ML-r2SCAN+rVV10 gives 1L tungsten disulfide supported on hafnium nitride (100) an unrelaxed W_sep of 1.25 J m⁻².
ML-r2SCAN+rVV10 predicts that 1L bismuth oxyiodide supported on tin (100) has an unrelaxed W_sep of 0.30 J m⁻².
ML-r2SCAN+rVV10 gives 1L WSi2N4 supported on iridium ditelluride an unrelaxed W_sep of 0.29 J m⁻².
ML-r2SCAN+rVV10 gives 1L palladium diselenide supported on niobium (110) an unrelaxed W_sep of 5.27 J m⁻².
ML-r2SCAN+rVV10 gives 1L bismuth oxychloride supported on copper (110) an unrelaxed W_sep of 0.53 J m⁻².
ML-r2SCAN+rVV10 predicts that 1L bismuth oxybromide supported on palladium ditelluride has an unrelaxed W_sep of 0.22 J m⁻².
ML-r2SCAN+rVV10 gives monolayer MoTe2 on WSi2(110) an unrelaxed W_sep of 0.99 J m⁻².
ML-r2SCAN+rVV10 predicts that 1L germanium selenide supported on titanium carbide (100) has an unrelaxed W_sep of 0.90 J m⁻².
ML-r2SCAN+rVV10 predicts that 1L bismuth telluride supported on platinum (111) has an unrelaxed W_sep of 1.65 J m⁻².
ML-r2SCAN+rVV10 predicts that 1L zirconium trisulfide supported on copper (110) has an unrelaxed W_sep of 1.98 J m⁻².
ML-r2SCAN+rVV10 predicts that 1L platinum disulfide supported on gold (100) has an unrelaxed W_sep of 0.85 J m⁻².
ML-r2SCAN+rVV10 gives monolayer SnSe on Pd(110) an unrelaxed W_sep of 3.11 J m⁻².
ML-r2SCAN+rVV10 predicts that monolayer ZrS3 on NbS2 has an unrelaxed W_sep of 0.28 J m⁻².
ML-r2SCAN+rVV10 predicts that 1L phosphorene supported on palladium (111) has an unrelaxed W_sep of 2.81 J m⁻².
ML-r2SCAN+rVV10 gives 1L gallium telluride supported on niobium (110) an unrelaxed W_sep of 1.38 J m⁻².
ML-r2SCAN+rVV10 predicts that monolayer MoSSe (S side down) on TaN(110) has an unrelaxed W_sep of 1.85 J m⁻².
ML-r2SCAN+rVV10 predicts that 1L platinum ditelluride supported on CuZn (110) has an unrelaxed W_sep of 0.96 J m⁻².
ML-r2SCAN+rVV10 predicts that monolayer SnSe on graphite has an unrelaxed W_sep of 0.35 J m⁻².
ML-r2SCAN+rVV10 predicts that monolayer ZrS2 on NbN(100) has an unrelaxed W_sep of 1.72 J m⁻².
ML-r2SCAN+rVV10 gives 1L h-BN supported on titanium nitride (100) an unrelaxed W_sep of 0.41 J m⁻².
ML-r2SCAN+rVV10 gives 1L zirconium trisulfide supported on rhenium (10-10) an unrelaxed W_sep of 4.91 J m⁻².
ML-r2SCAN+rVV10 predicts that 1L hafnium disulfide supported on rhodium (111) has an unrelaxed W_sep of 1.64 J m⁻².
ML-r2SCAN+rVV10 gives 1L zirconium trisulfide supported on lead (100) an unrelaxed W_sep of 0.36 J m⁻².
ML-r2SCAN+rVV10 predicts that 1L tungsten diselenide supported on titanium disulfide has an unrelaxed W_sep of 0.31 J m⁻².